Machine-learning estimates, not calculations

ZnTe, complex formed by a Sr dopant on a Zn site and a Te interstitial; surrogate HSE06 (remark: shallow levels aren't counted); E(2+/+) - E_VBM 0.15 eV
wurtzite GaN [P63mc], Hf on Ga's site next to Hf on Ga's site; surrogate HSE06; pairing energy (positive means attraction) for (Hf_Ga-Hf_Ga)^{+} from Hf_Ga^{+} + Hf_Ga^{+} + e⁻ -0.17 eV
diamond cubic Si [Fd-3m], Bi on Si's site next to interstitial Mn; surrogate HSE06 (remark: shallow levels aren't counted); E(2+/+) - E_VBM 0.63 eV
Ge, complex formed by a substitutional In impurity and an interstitial Ni atom; estimated HSE06 (remark: shallow levels aren't counted); E(0/-) - E_VBM 0.31 eV
Nb, vacancy-assisted diffusion of substitutional Cd on Nb sites; surrogate r2SCAN; migration barrier 1.07 eV
In2O3 [Ia-3, No. 206], Ni interstitial migration, bixbyite, singly positive; estimated r2SCAN; migration barrier 0.75 eV
m-HfO2, complex formed by an In dopant on a Hf site and an interstitial C atom; ML-HSE06 (remark: shallow levels aren't counted); E(3-/4-) - E_VBM 5.52 eV
AlN, complex formed by a Sc dopant on an Al site and a Sn dopant on an Al site; ML-predicted HSE06; pairing energy (positive means attraction) for (Sc_Al-Sn_Al)^{-} from Sc_Al^{0} + Sn_Al^{-} 0.31 eV
β-Si3N4, complex formed by a La dopant on a Si site and a Ti dopant on a Si site; estimated HSE06 (remark: shallow levels aren't counted); E(0/-) - E_VBM 1.3 eV
rhombohedral AlLaO3 [R-3c, No. 167], complex formed by a Ge dopant on a La site and a Sc dopant on an Al site; ML-estimated HSE06 (remark: shallow levels aren't counted); E(-/3-) - E_VBM 4.92 eV
β-Ga2O3 [C2/m], La on Ga's site next to Li on Ga's site; ML-predicted HSE06; pairing energy (positive means attraction) for (La_Ga-Li_Ga)^{2-} from La_Ga^{0} + Li_Ga^{2-} 0.31 eV
TaN [P-6m2], Re migration by the vacancy mechanism, WC-type, on N's site, paired with a vacancy of N; estimated r2SCAN; migration barrier 4.9 eV
GaAs, complex formed by a F dopant on an As site and a Si dopant on an As site; surrogate HSE06 (remark: shallow levels aren't counted); E(+/-) - E_VBM 0.96 eV
ZnS [F-43m, No. 216], vacancy-assisted diffusion of substitutional Si on Zn sites, zinc-blende, net charge 0; surrogate r2SCAN; migration barrier 2.06 eV
α-Al2O3 [R-3c], Be on Al's site next to Ge on Al's site; surrogate HSE06 (remark: shallow levels aren't counted); E(+/0) - E_VBM 0.7 eV
rutile SnO2 [P42/mnm], In on Sn's site next to Zr on Sn's site; surrogate HSE06 (remark: shallow levels aren't counted); E(0/-) - E_VBM 0.77 eV